{"compound": "Sr(111) on TaSi2(11−21) (C40 structure)", "method": "ML-r2SCAN+rVV10", "remark": "this method failed a lab check", "work of separation [J m⁻²]": 1.9}
{"compound": "RuAl(110) bonded to fluorite-structured CeO2(111)", "method": "ML-r2SCAN+rVV10", "remark": "this method failed a lab check", "work of separation [J m⁻²]": 1.9}
{"compound": "In(101) bonded to rhenium diboride-structured ReB2(10−10)", "method": "ML-r2SCAN+rVV10", "remark": "this method failed a lab check", "work of separation [J m⁻²]": 2.5}
{"compound": "CuZn(110) bonded to Sr-terminated orthorhombic perovskite-structured SrZrO3(101)", "method": "ML-r2SCAN+rVV10", "remark": "this method failed a lab check", "work of separation [J m⁻²]": 1.0}
{"compound": "CuAu(101) bonded to V-terminated A15-structured V3Si(001)", "method": "ML-r2SCAN+rVV10", "remark": "this method failed a lab check", "work of separation [J m⁻²]": 3.4}
{"compound": "Sr(111) bonded to orthorhombic perovskite-structured NaTaO3(001)", "method": "ML-r2SCAN+rVV10", "remark": "this method failed a lab check", "work of separation [J m⁻²]": 1.4}
{"compound": "Pd(111) on Ta-ended TaB2(0001) (aluminium diboride structure)", "method": "ML-r2SCAN+rVV10", "remark": "this method failed a lab check", "work of separation [J m⁻²]": 5.6}
{"compound": "Ag(001) on Ta3N5(110) (pseudobrookite structure)", "method": "ML-r2SCAN+rVV10", "remark": "this method failed a lab check", "work of separation [J m⁻²]": 1.1}